These calculated values have been blurred a little, so none is exact

approximate HSE06 gives the point defect v_Ga in CuAu-I ordered InGaAs₂ (space group P4̄m2) (ordered alloy phase) (remark: v_Ga can rearrange into a lower defect) a (2-/3-) level relative to the valence band maximum of -0.01 eV.

approximate HSE06 gives Mg_Sc-Mg_Sc in cubic scandium oxide a (0/2-) level relative to the valence band maximum of 1.01 eV.

approximate HSE06 gives C_O-C_O in corundum (alumina) (remark: a level of C_O–C_O may be missing) a (2+/+) level relative to the valence band maximum of 3.54 eV.

approximate HSE06 predicts that C_N-Mn_Ga in hexagonal gallium nitride has a (+/0) level relative to the valence band maximum of 1.12 eV.

approximate HSE06 gives S_N-Si_B in zinc-blende boron nitride a (2+/+) level relative to the valence band maximum of 4.01 eV.

approximate HSE06 gives v_Te-v_Zn in zinc telluride (space group F4̄3m) a (0/2-) level relative to the valence band maximum of 1.89 eV.

approximate HSE06 gives a vacancy of O next to a vacancy of O in monoclinic ZrO2 (space group P21/c) a (+/0) level relative to the valence band maximum of 4.27 eV.

approximate HSE06 predicts that Se_As-v_As in cubic gallium arsenide (remark: the host may rearrange around Se_As–v_As(0); Se_As–v_As can rearrange into a lower defect) has a (2+/0) level relative to the valence band maximum of 0.36 eV.

approximate HSE06 gives S_O-Y_Hf in baddeleyite-type hafnium oxide (remark: a level of S_O–Y_Hf may be missing) a (+/-) level relative to the valence band maximum of 2.48 eV.

approximate HSE06 gives v_As-Hᵢ in zinc-blende aluminum arsenide a (2+/0) level relative to the valence band maximum of 1.11 eV.

approximate HSE06 predicts that Zn_Si-Cuᵢ in diamond cubic silicon has a (+/0) level relative to the valence band maximum of 0.22 eV.

approximate HSE06 predicts that Cl on Se's site next to Cl on Se's site in zinc-blende ZnSe (space group F-43m) (remark: the host may rearrange around Cl_Se–Cl_Se(0)) has a (2+/0) level relative to the valence band maximum of 2.21 eV.

approximate HSE06 gives Mo on W's site next to a vacancy of W in 2H-WSe2 (space group P63/mmc) (remark: at or just beyond a band edge in HSE06) a (+/0) level relative to the valence band maximum of -0.29 eV.

approximate HSE06 gives Mg on Zn's site next to interstitial O in InGaZnO4 (space group P2/m) (an ordered alloy) a (0/2-) level relative to the valence band maximum of 2.43 eV.

approximate HSE06 predicts that the point defect Mn_Al in w-aluminum nitride has a (0/-) level relative to the valence band maximum of 2.63 eV.

approximate HSE06 gives v_O-v_Si in disilicon dinitride oxide (space group Cmc2₁) (remark: v_O–v_Si(-3) may not be converged) a (2-/3-) level relative to the valence band maximum of 4.22 eV.

approximate HSE06 predicts that F on O's site next to Si on Hf's site in HfZrO4 (space group Pc) (an ordered alloy) (remark: some electrons of F_O–Si_Hf(-2) may be the host's own) has a (-/2-) level relative to the valence band maximum of 5.17 eV.

approximate HSE06 predicts that In_Sn-Zn_Sn in rutile tin dioxide (space group P4₂/mnm) has a (2-/3-) level relative to the valence band maximum of 1.89 eV.

approximate HSE06 gives Sc_Si-Sc_Si in 4H-silicon carbide (space group P6₃mc) (remark: at or just beyond a band edge in HSE06) a (+/0) level relative to the valence band maximum of 0 eV.

approximate HSE06 gives Al_Si-Liᵢ in alpha-quartz silica (space group P3₂21) a (+/0) level relative to the valence band maximum of 0.65 eV.

approximate HSE06 predicts that Hf_Y-N_O in cubic yttrium oxide (space group Ia3̄) has a (3+/+) level relative to the valence band maximum of 2.15 eV.

approximate HSE06 gives the point defect Ag_Cd in zinc-blende cadmium telluride a (0/-) level relative to the valence band maximum of 0.14 eV.

approximate HSE06 gives v_Sr-v_Sr in tetragonal strontium titanate (remark: sensitive to the host's soft mode; the perfect host can distort, which the reference lacks; the host may rearrange around v_Sr–v_Sr(-1); v_Sr–v_Sr(-4) may not be converged) a (-/4-) level relative to the valence band maximum of 0.59 eV.

approximate HSE06 gives Ge_Ga-v_O in monoclinic gallium oxide (remark: Ge_Ga–v_O(+3) has rearranged away from the named sites) a (3+/+) level relative to the valence band maximum of 2.12 eV.